Predictions of a model fitted to DFT for known or invented materials (not simulated directly):

[ML-r²SCAN+rVV10] a-Si₁₂As₁₃Te₇₅ (remark: a learned potential made the glass): elastic modulus (E) = 18.0 GPa
[ML-r²SCAN+rVV10] a-B₂₄C₆₁H₁₅ (at.%, mass density 2.004 g cm⁻³) (remark: a learned potential made the glass): elastic modulus (E) = 196 GPa
[ML-r²SCAN+rVV10] amorphous 39.1Ta₂O₅·49.6SiO₂·11.3La₂O₃ (remark: a learned potential made the glass): elastic modulus (E) = 76 GPa
[ML-r2SCAN] Hf₃₄Ni₂₃Bi₁₃P₃₀ amorphous alloy (remark: a learned potential made the glass; the modulus is about 15% above a fully relaxed glass's): elastic modulus (E) = 103 GPa